At the ML-r2SCAN level, the (10-11) surface of ZnCdCuO3 in R-3 shows an E_vac − E_VBM of 5.04 eV.
According to ML-r2SCAN, without spin-orbit coupling, over all directions, ordered Cd₀.₈Zn₀.₂Se in P6₃mc has a conduction-band effective mass of 0.112 mₑ.
At the ML-r2SCAN+rVV10 level, C₁₀H₄Cl₈N₂Hg in P2 shows a formation energy from the elements of -0.15 eV/atom.
At the ML-r2SCAN level, CoRhS3 in R-3 shows a bulk modulus B of 140 GPa.
According to an ML model of a learned potential, glassy Ga₂₀Ge₃₅Te₃₂Se₁₃ has a mass per unit volume of 5.07 g/cm^3.
According to ML-r2SCAN+rVV10, BL Nb₂CuSe₄ (remark: this method failed a lab check) has a work of adhesion of 0.402 J m-2.
According to an ML model of the study of a defect (r2SCAN+rVV10, against HSE06's band edges, with one trapped carrier's self-interaction removed), the point defect Pd_Cd in ordered Mg₀.₂₅Cd₀.₇₅S in P-43m (remark: further charges may be stable) has a defect formation energy at mid-gap under the most favorable growth conditions of 1.55 eV.
According to ML-r2SCAN, Zn₂HBr₃ in P-1 has a formation energy from the elements of -0.76 eV/atom.
According to ML-HSE06 on a learned potential's paths, Pa vacancy hopping in PaTaO₅ in C2/c (ion charge: 2, path: the easiest) has a migration barrier of 3.02 eV.
At the ML-r2SCAN level, YAl₃C₃ in Pmmn (remark: without LO-TO splitting) shows a highest-frequency Γ mode without LO–TO splitting of 856 cm⁻¹.
At the ML-r2SCAN level, crystalline MoAgC₂/amorphous HfO₂ (remark: a learned potential made the glass; this method failed a lab check) shows an effective work function of 4.16 eV.
At the ML-HSE06 with spin–orbit coupling level, the AlP₀.₁₈₇₅As₀.₈₁₂₅–Al₀.₇₅In₀.₂₅P heterointerface on InP(001) (remark: this method failed a lab check) shows a ΔEv (first layer relative to the second layer) of 0.15 eV.
According to ML-r2SCAN, La₂Co₃PtAs₄ in Imm2 has a formation energy from the elements of -0.82 eV/atom.
At the ML-r2SCAN on a learned potential's paths level, O migration by the vacancy mechanism in LiSr2IrO6 in P1 (path: the easiest) shows a migration barrier of 0.85 eV.
According to ML-r2SCAN+rVV10 with HSE06 band edges, cubic ErSb(100) on cubic C(111) (remark: this method failed a lab check; 4f levels left out) has an Ec − EF at the interface of 4.14 eV.
According to ML-HSE06, glassy Ta₀.₅₆Si₀.₃₃Sr₀.₁₁O₁.₉₈N₀.₁₂₆ (remark: a learned potential made the glass) has an estimated band gap (tail states included) of 4.35 eV.
At the ML-r2SCAN+rVV10 with HSE06 band edges level, an orthorhombic perovskite LaCrO₃(100)/rhombohedral KLaO₂(10-14) junction shows a ΔEv (film relative to the substrate) of 0.18 eV.
At the ML model of a dielectric-dependent hybrid with spin–orbit coupling level, the SrTi₀.₇₅Sn₀.₂₅O₃–BaTiO₃ heterointerface on BaTiO₃(001) (remark: this method failed a lab check) shows a ΔEv (first layer relative to the second layer) of -0.29 eV.
According to ML-r2SCAN, YScGa14N16 in P1 has a conduction-band effective mass of 0.223 mₑ.
According to ML-r2SCAN, Li₂Ti₅N₆ in R-3m has a plasma frequency ωp of 3.46 eV.
According to ML-r2SCAN, amorphous Al47Ta46Si7 oxide (remark: a learned potential made the glass) has an estimated band gap (tail states included) of 3.77 eV.
At the ML-r2SCAN with hybrid band edges level, a film of amorphous Sn₀.₃Si₀.₇O₂ on GaN (remark: a learned potential made the glass; this method failed a lab check) shows a conduction band offset (CBO, the insulator relative to the semiconductor) of 1.14 eV.
At the ML-r2SCAN and r2SCAN+rVV10 level, TlMgSbI₆ in P312 shows a high-frequency dielectric constant ε∞ of 5.31.
According to ML-DD-RSH-CAM, the point defect Clᵢ in Li₆NCl₃ in Ibca (remark: further charges may be stable) has a charge-state transition level (0/-1) referenced to the VBM of 2.40 eV.
At the ML-r2SCAN+rVV10 with HSE06 band edges level, a hexagonal MoSe₂(0001)/zircon-type HfSiO₄(101) junction shows a ΔEv (film relative to the substrate) of 1.54 eV.
According to ML-r2SCAN with HSE06 band edges, SnP₃ on a SiGe(001) substrate (remark: this method failed a lab check) has an Ec − EF at the interface of 0.45 eV.
According to ML-r2SCAN, K₃Mg₂US₆ in C2/m has an ion-clamped dielectric constant (r²SCAN) of 4.56.
At the ML-r2SCAN+rVV10 level, the (001) surface of Y2TaBi in P4/nmm shows a surface energy of 0.61 J m-2.
According to ML-r2SCAN, ZnSnP₂ (001) in I-42d (from the bulk band edges) has an E_vac − E_VBM of 5.36 eV.
According to ML-RPBE, Cr₅S₄ (110) in I4/m has a CO adsorption energy (RPBE) of -1.00 eV.
According to ML-r2SCAN and r2SCAN+rVV10, Mg₂Zr₅O₁₂ in P-1 has a static relative permittivity of 20.2.
According to ML-r2SCAN+rVV10, TaNbCd₆Sb₆O₂ in R-3 has a formation energy from the elements of -0.44 eV/atom.